According to ML-r²SCAN with HSE06 band edges, C replacing N in tetragonal InAl2N3 [P4_2/mnm, #136] (in the growth environment that most promotes this defect) (remark: further charges may be stable) has a formation energy with Fermi level in mid gap of 3.8 eV. According to an ML model of a dielectric-dependent hybrid + SOC, the K0.5Na0.5Ta0.75Nb0.25O3/CaZrO3 interface, pseudomorphic on LaGaO3(001) (remark: this method failed a lab check) has a hole barrier from the first layer into the second of 0.2 eV. At the ML-r²SCAN+rVV10 level, monoclinic Ba16PI8N7 [P2, #3] shows a formation energy of -1.4 eV/atom. According to ML-r²SCAN+rVV10 with HSE06 band edges, AuSn(10-10) on a perovskite CaSnO3(010) substrate (remark: this method failed a lab check) has an electron barrier of 1.0 eV. According to ML-r2SCAN meta-GGA, tetragonal Ti18V5Zn4In9C4 [P-4, #81] has a bulk modulus of 118 GPa. According to ML-r2SCAN meta-GGA, trigonal Ca3P2 [P-3m1, #164] has a shear modulus of 21 GPa. At the ML-r2SCAN meta-GGA level, tetragonal V5Ge2Si [I4/mcm, #140] shows a plasma frequency of 2.4 eV. According to ML-r²SCAN with HSE06 band edges, a vacant Ga site in orthorhombic CaGa2O4 [Pmna, #53] (in the growth environment that most promotes this defect) (remark: further charges may be stable) has a formation energy with Fermi level in mid gap of 3.7 eV. According to ML-r2SCAN meta-GGA, C19H17N [P21] has an electronic permittivity of 3.0. At the ML-r2SCAN meta-GGA level, tetragonal U2Tl2Ni2Se3S3 [I4/mmm, #139] shows a plasma frequency of 1.5 eV. According to ML-r2SCAN meta-GGA, triclinic Rb4Li2AlBH12 [P1, #1] has a formation energy of -0.3 eV/atom. According to ML-r2SCAN meta-GGA, the (101) surface plane of tetragonal Sc2Si [I4/mcm, #140] has a work function of 3.1 eV. At the ML-RPBE level, the (110) surface plane of tetragonal Ti4WAu3 [P4/mmm, #123] shows an adsorption energy of C by RPBE of 0.8 eV. At the ML-r²SCAN with HSE06 band edges level, HfGe on GaN(10-10) (remark: this method failed a lab check) shows an electron barrier of 0.6 eV. According to ML-r2SCAN meta-GGA, Rb4Nb2InSbO10 [P3] has a static dielectric constant of 12. According to ML-r²SCAN+rVV10 with HSE06 band edges, I-43d Bi4Ge3O12(110) on I41/amd TiO2(112) has a valence offset (film less substrate) of 0.3 eV. According to ML-r2SCAN meta-GGA, Ba2YP18 [P4/mmm] has a predicted band gap of 0.0 eV. According to ML-HSE06 hybrid DFT, triclinic Dy2Th4WO14 [P-1, #2] (remark: 4f levels left out) has a predicted band gap of 4.5 eV. According to ML-r2SCAN meta-GGA, CaAl2O4 [P63] (remark: without LO-TO splitting) has a highest zone-center phonon frequency of 927 cm-1. According to ML-HSE06 hybrid DFT, Cs5Zn4Hg6O10 [Ibam] has an electronic permittivity of 4.0. At the ML-HSE06 hybrid DFT level, orthorhombic CaAl2Se2S2 [Cccm, #66] shows an electronic permittivity of 4.8. At the ML-r²SCAN with HSE06 band edges level, a B self-interstitial in monoclinic LiCaB9 [C2/m, #12] (in the growth environment that most promotes this defect) (remark: further charges may be stable) shows a formation energy with Fermi level in mid gap of 3.3 eV. According to ML-r2SCAN meta-GGA, the (100) surface plane of orthorhombic Fe4N [Cmce, #64] has an adsorption energy of H2O by r2SCAN of -0.6 eV. At the ML-r²SCAN+rVV10 level, AgYTe2(001) covered by TiN(100), fit 2 (remark: this method failed a lab check) shows a work of separation of 0.6 J/m².